Surrogate-model predictions

monoclinic HfO2, one Ti atom in place of a host Hf atom adjacent to a single Li atom replacing Hf | ML-estimated HSE06 | stabilization energy of the pair in Li_Hf(-3) + Ti_Hf(0) → Li_Hf–Ti_Hf(-3) 0.41 eV
4H-SiC, complex of Ag on the Si site and substitutional Ge on the C sublattice | ML-HSE06 | binding energy (positive if they attract) (Ag_Si(-2) + Ge_C(0) → Ag_Si–Ge_C(-2)) 0.36 eV
wurtzite AlN, In on Al's site next to Ta on Al's site | ML-HSE06 | binding energy (positive if they attract) (between neutral defects) 0.15 eV
monoclinic ZrO2, As substituting O and migrating via a O vacancy in the +1 charge state | surrogate HSE06 | energy barrier for diffusion (excluding formation) 2.73 eV